Output of a DFT surrogate (not calculations).

crystal & functional & density [g cm⁻³] \\
\hline
amorphous Se49Sc29Al22 oxide & an ML model of a learned potential & 3.54 \\